Estimated by a model fitted to DFT

crystal & space group & system & functional & remark & result \\
\hline
β-gallium oxide & C2/m & copper–lithium defect pair (Cu_Ga–Liᵢ) & estimated HSE & shallow levels aren't counted & transition level above valence band (+2/+1) 0.23 eV \\
α-tin monoxide & - & phosphorus–yttrium defect pair (P_Sn–Y_Sn) & ML-estimated HSE & shallow levels aren't counted & transition level above valence band (+2/0) 0.25 eV \\
zinc-blende SiGe & F-43m & P on Si's site next to S on Si's site, an ordered alloy & estimated HSE & shallow levels aren't counted & transition level above valence band (+1/0) 1.01 eV \\
monoclinic hafnium oxide & - & lithium–vacancy defect pair (Li_Hf–V_Hf) & estimated HSE & shallow levels aren't counted & transition level above valence band (-5/-7) 2.89 eV \\
m-zirconia & - & carbon–indium defect pair (C_O–In_Zr) & ML-HSE & shallow levels aren't counted & transition level above valence band (0/-3) 3.24 eV \\
2H-tungsten diselenide & - & tantalum–titanium defect pair (Ta_W–Ti_W) & ML-estimated HSE & shallow levels aren't counted & transition level above valence band (0/-1) 0.13 eV \\
ZB indium phosphide & - & zinc–carbon defect pair (Zn_In–Cᵢ) & estimated HSE & shallow levels aren't counted & transition level above valence band (+1/0) 1 eV \\
antiferrodistortive strontium titanate & - & iron–rhenium defect pair (Fe_Sr–Re_Sr) & ML-HSE & shallow levels aren't counted & transition level above valence band (+1/0) 2.95 eV \\
germanium-I & - & silver–silicon defect pair (Ag_Ge–Si_Ge) & estimated HSE & shallow levels aren't counted & transition level above valence band (0/-1) 0.15 eV \\
cuprous oxide & Pn-3m & sodium–tin defect pair (Na_Cu–Sn_Cu) & ML-estimated HSE & shallow levels aren't counted & transition level above valence band (+1/0) 1.6 eV \\
HZO & Pc & barium–oxygen defect pair (Ba_Zr–Oᵢ), an ordered alloy & ML-predicted HSE & shallow levels aren't counted & transition level above valence band (+2/0) 0.94 eV \\
hexagonal lanthanum oxide & P-3m1 & germanium–tungsten defect pair (Ge_La–W_La) & ML-predicted HSE & shallow levels aren't counted & transition level above valence band (+3/+2) 2.92 eV \\
sinoite (disilicon dinitride oxide) & - & sodium–vacancy defect pair (Na_Si–V_Si) & ML-estimated HSE & shallow levels aren't counted & transition level above valence band (0/-1) 1.85 eV \\
α-quartz silica & P3₂21 & boron–oxygen defect pair (B_Si–Oᵢ) & ML-estimated HSE & shallow levels aren't counted & transition level above valence band (0/-1) 3.25 eV \\
rutile germanium dioxide & - & bromine–antimony defect pair (Br_O–Sb_Ge) & ML-HSE & shallow levels aren't counted & transition level above valence band (+2/0) 3.72 eV \\
molybdenite (molybdenum disulfide) & P6₃/mmc & arsenic–magnesium defect pair (As_S–Mg_Mo) & estimated HSE & shallow levels aren't counted & transition level above valence band (-2/-3) 1.23 eV \\
bixbyite indium oxide & Ia-3 & phosphorus–selenium defect pair (P_In–Se_O) & ML-estimated HSE & shallow levels aren't counted & transition level above valence band (+4/+2) 0.91 eV \\
4H-SiC & P63mc & Cl on C's site next to Cl on C's site & ML-predicted HSE & shallow levels aren't counted & transition level above valence band (0/-1) 3.05 eV \\
θ-alumina & - & phosphorus–lithium defect pair (P_O–Liᵢ) & ML-estimated HSE & shallow levels aren't counted & transition level above valence band (+2/+1) 1.98 eV \\
carbon & Fd-3m & boron–selenium defect pair (B_C–Se_C) & ML-predicted HSE & shallow levels aren't counted & transition level above valence band (0/-1) 4.64 eV \\
rhombohedral perovskite lanthanum aluminate & - & carbon–calcium defect pair (C_La–Ca_La) & surrogate HSE & shallow levels aren't counted & transition level above valence band (-2/-4) 4.27 eV \\
rutile tin dioxide & P4₂/mnm & bromine–silicon defect pair (Br_O–Si_O) & ML-estimated HSE & shallow levels aren't counted & transition level above valence band (+5/+3) 1.18 eV \\
bixbyite scandium oxide & - & chlorine–lithium defect pair (Cl_O–Liᵢ) & surrogate HSE & shallow levels aren't counted & transition level above valence band (+4/+2) 0.12 eV \\
anatase (titanium dioxide) & - & carbon–fluorine defect pair (C_O–F_O) & ML-predicted HSE & shallow levels aren't counted & transition level above valence band (+5/+2) 3.05 eV \\